Estimates for ideal, clean interfaces

ML-predicted r2SCAN+rVV10 gives R-3m PdCoO2(0001) on Pm-3m YPt3(100) a work of separation of 4.14 J/m². ML-predicted r2SCAN+rVV10 gives cubic ZnS(111)B grown on trigonal BaMg2As2(0001) a work of separation of 1.13 J/m². ML-predicted r2SCAN+rVV10 gives orthorhombic CoB(110) grown on monoclinic Sb2AsS2(20-1) (remark: this method failed a lab check: work of separation) a work of separation of 1.5 J/m². ML-predicted r2SCAN+rVV10 gives cubic LaSe(100) grown on tetragonal Zr9S2(001) a work of separation of 1.66 J/m². ML-predicted r2SCAN+rVV10 gives I-42d ZnSiAs2(110) on Fm-3m RbCl(100) a work of separation of 0.2 J/m². ML-predicted r2SCAN+rVV10 predicts that orthorhombic SrSnO3(001) grown on orthorhombic AlTaO4(010) has a work of separation of 1.48 J/m². ML-predicted r2SCAN+rVV10 gives bcc Li(110) grown on rhombohedral KTbS2(10-14) (remark: this method failed a lab check: work of separation) a work of separation of 1 J/m². ML-predicted r2SCAN+rVV10 predicts that the Sb(0001)–B2O3(01−11) (trigonal boria type) interface (remark: this method failed a lab check: a work of adhesion's change between two substrates) has a work of separation of 0.19 J/m². ML-predicted r2SCAN+rVV10 predicts that cubic RhSi(110) grown on orthorhombic Ru5Si3(110) has a work of separation of 3.66 J/m². ML-predicted r2SCAN+rVV10 predicts that rock-salt TbAs(100) grown on cubic LaPd3(100) has a work of separation of 2.6 J/m². ML-predicted r2SCAN+rVV10 gives the Sr(001)–TiSi-terminated Ti5Si3(0001) (Mn5Si3 type) interface (remark: this method has passed no lab check, and failed one on pairs that react) a work of separation of 1.74 J/m². ML-predicted r2SCAN+rVV10 predicts that fcc Ac(110) grown on cubic Si(111) (remark: this method failed a lab check: work of separation) has a work of separation of 2.49 J/m². ML-predicted r2SCAN+rVV10 gives Cmce LaOS(201) on P4/nmm LaOBr(001) a work of separation of 0.36 J/m². ML-predicted r2SCAN+rVV10 gives hexagonal TaB2(10-12) grown on monoclinic YTaO4(11-1) (remark: this method failed a lab check: work of separation) a work of separation of 1.85 J/m². ML-predicted r2SCAN+rVV10 gives tetragonal Cu2ZnSnSe4(100) grown on orthorhombic KNbO3(100) a work of separation of 0.34 J/m². ML-predicted r2SCAN+rVV10 predicts that I-42d MgGeAs2(110) on I-42d CdSiAs2(110) has a work of separation of 1.43 J/m².